Machine-learning estimates, not calculations

According to surrogate HSE06, Se replacing an O atom next to an extra, interstitial Be atom in monoclinic HfO2 [P21/c] has a binding energy (positive if they attract) (between neutral defects) of 0.47 eV.
At the estimated HSE06 level, an Ag atom occupying a Zr site paired with Cl on the O site in monoclinic ZrO2 shows a binding energy when E_F lies at the host's own trapped hole's level of 1.34 eV.
At the surrogate HSE06 level, an extra, interstitial hydrogen atom beside substitutional iodine on the oxygen sublattice in α-Al2O3 (remark: shallow levels aren't counted) shows a (+2/0) level measured from the valence band maximum of 5.12 eV.